{"compound": "cubic Pb3O4 (lead tetroxide)", "space_group": "Pm-3n", "method": "ML-DFT (r2SCAN)", "remark": "without LO-TO splitting", "highest-frequency Γ mode without LO–TO splitting [cm⁻¹]": 526}
{"compound": "cubic Ba2PrRuO6", "space_group": "Fm-3m", "method": "ML-DFT (r2SCAN)", "remark": "without LO-TO splitting", "highest-frequency Γ mode without LO–TO splitting [cm⁻¹]": 767}